Machine-learning estimates, not calculations

According to ML-predicted r2SCAN+rVV10, R-3m PtTe(0001) on Pnnm OsSb2(101) (remark: this method failed a lab check: work of separation) has a work per unit area to separate the interface into two free surfaces of 1.1 J/m2.
At the ML-predicted r2SCAN+rVV10 level, NiGe(001) (Pnma)/Nb3S4(11-20) (P6_3/m) shows a work per unit area to separate the interface into two free surfaces of 1.5 J/m2.
According to ML-predicted r2SCAN+rVV10, NbAs(103) (I4_1md)/LaTe(100) (Fm-3m) has a work per unit area to separate the interface into two free surfaces of 1.6 J/m2.
According to ML-predicted r2SCAN+rVV10, RuO2(110) (P4_2/mnm)/Mg(10-11) (P6_3/mmc) has a work per unit area to separate the interface into two free surfaces of 3.5 J/m2.
According to ML-predicted r2SCAN+rVV10, CoGe(100) (C2/m)/Cs2GeF6(110) (Fm-3m) (remark: this method failed a lab check: work of separation) has a work per unit area to separate the interface into two free surfaces of 0.4 J/m2.
According to ML-predicted r2SCAN+rVV10, PtAl(110) (P2_13)/AlAs(110) (F-43m) (remark: this method failed a lab check: work of separation) has a work per unit area to separate the interface into two free surfaces of 1.8 J/m2.
According to ML-predicted r2SCAN+rVV10, RbHoS2(0001) (R-3m)/K2PtCl4(001) (P4/mmm) has a work per unit area to separate the interface into two free surfaces of 0.7 J/m2.
At the ML-predicted r2SCAN+rVV10 level, Pd4Se(001) (P-42_1c)/ZnGeAs2(100) (I-42d) (remark: this method failed a lab check: work of separation) shows a work per unit area to separate the interface into two free surfaces of 2.5 J/m2.
At the ML-predicted r2SCAN+rVV10 level, Nb3Ge(100) (Pm-3n)/NbGa3(112) (I4/mmm) shows a work per unit area to separate the interface into two free surfaces of 3.5 J/m2.
According to ML-predicted r2SCAN+rVV10, Pt3Sn(111) on OsB2(210) (ruthenium diboride structure) (remark: this method has passed no lab check, and failed one on pairs that react) has a reversible work per unit area to separate the interface into two free surfaces of 3.1 J/m2.
According to ML-predicted r2SCAN+rVV10, P63/mmc Ti(0001) on P21/c Ba2TiO4(001) (remark: this method failed a lab check: work of separation) has a work per unit area to separate the interface into two free surfaces of 1.5 J/m2.
At the ML-predicted r2SCAN+rVV10 level, Ag3AsS3(11-20) (R3c)/CuCrO2(1-102) (R-3m) shows a work per unit area to separate the interface into two free surfaces of 1 J/m2.